Estimated by a model fitted to DFT

crystal & method & remark & result \\
\hline
Sb(0001) on ZrSi$_2$(001) (C49 type) & surrogate r2SCAN+rVV10 & this method has passed no lab check, and failed one on pairs that react & work of separation (WoS) 0.8 J m⁻² \\
WC-type MoP(10$\bar{1}$1)/CrB-type NiB(010) junction & surrogate r2SCAN+rVV10 & - & work of interfacial separation 3.4 J m⁻² \\
cubic PtAl(111)/trigonal InSiTe$_3$(0001) junction & surrogate r2SCAN+rVV10 & this method failed a lab check: work of separation & work of interfacial separation 1.5 J m⁻² \\
Pnma PdSi(111) on I4/mcm Zr2Si(001) & surrogate r2SCAN+rVV10 & - & work of interfacial separation 3.9 J m⁻² \\
La(111) on BaSO4(100) (baryte structure) & surrogate r2SCAN+rVV10 & this method failed a lab check: a work of adhesion's change between two substrates & work of separation (WoS) 1 J m⁻² \\
P6422 TaSi2(10-11) on I4/mmm In(110) & surrogate r2SCAN+rVV10 & - & work of interfacial separation 1.7 J m⁻² \\
hexagonal Zr$_5$Si$_3$(10$\bar{1}$0)/perovskite NdScO$_3$(100) junction & surrogate r2SCAN+rVV10 & this method failed a lab check: work of separation & work of interfacial separation 2.4 J m⁻² \\
cubic ZrRu(100)/orthorhombic MoP$_2$(010) junction & surrogate r2SCAN+rVV10 & - & work of interfacial separation 4.1 J m⁻² \\
hexagonal Ti(0001)/rhombohedral RbDyS$_2$(0001) junction & surrogate r2SCAN+rVV10 & this method failed a lab check: work of separation & work of interfacial separation 0.4 J m⁻² \\
Pm-3m TbMg(100) on Ibam SiS2(010) & surrogate r2SCAN+rVV10 & this method failed a lab check: work of separation & work of interfacial separation 2.3 J m⁻² \\
rhombohedral LiPb(11$\bar{2}$0)/bcc K(110) junction & surrogate r2SCAN+rVV10 & - & work of interfacial separation 0.6 J m⁻² \\
orthorhombic CaAg(111)/CsCl-type SmRh(100) junction & surrogate r2SCAN+rVV10 & - & work of interfacial separation 2.5 J m⁻² \\
cubic LuMg(100)/tetragonal ZnGa$_2$Se$_4$(100) junction & surrogate r2SCAN+rVV10 & this method failed a lab check: work of separation & work of interfacial separation 2.5 J m⁻² \\
monoclinic Gd$_3$BiO$_3$(001)/orthorhombic GeAsSe(001) junction & surrogate r2SCAN+rVV10 & - & work of interfacial separation 0.6 J m⁻² \\
D03 Fe$_3$Si(110)/tetragonal Pd$_4$S(100) junction & surrogate r2SCAN+rVV10 & - & work of interfacial separation 3.9 J m⁻² \\
hexagonal V$_2$AlC(10$\bar{1}$0)/orthorhombic Pd$_2$B(010) junction & surrogate r2SCAN+rVV10 & - & work of interfacial separation 2.4 J m⁻² \\
rhombohedral As(0001)/bcc W(111) junction & surrogate r2SCAN+rVV10 & - & work of interfacial separation 2.9 J m⁻² \\
orthorhombic Y$_3$Ge$_4$(001)/monoclinic ScTaO$_4$(110) junction & surrogate r2SCAN+rVV10 & this method failed a lab check: work of separation & work of interfacial separation 1.4 J m⁻² \\
A15 Nb$_3$Au(100)/tetragonal TaO$_2$(110) junction & surrogate r2SCAN+rVV10 & - & work of interfacial separation 2.6 J m⁻² \\
tetragonal W$_5$Si$_3$(100)/cubic CaSe(100) junction & surrogate r2SCAN+rVV10 & this method failed a lab check: work of separation & work of interfacial separation 1.2 J m⁻² \\
Mo(110) on TaB(101) (CrB type) & surrogate r2SCAN+rVV10 & this method has passed no lab check, and failed one on pairs that react & work of separation (WoS) 4.6 J m⁻² \\
cubic InP(100)/trigonal BaZnO$_2$(01$\bar{1}$2) junction & surrogate r2SCAN+rVV10 & - & work of interfacial separation 1.2 J m⁻² \\
cubic ZrRh$_3$(110)/orthorhombic BaGeO$_3$(001) junction & surrogate r2SCAN+rVV10 & this method failed a lab check: work of separation & work of interfacial separation 1.6 J m⁻² \\
Pm-3m ScAl3(110) on Fm-3m VN(100) & surrogate r2SCAN+rVV10 & - & work of interfacial separation 2.3 J m⁻² \\